Formula; Space group; Theory; Shear modulus of elasticity [GPa]
MgHF₆; C2/c; ML-r2SCAN meta-GGA; 14.7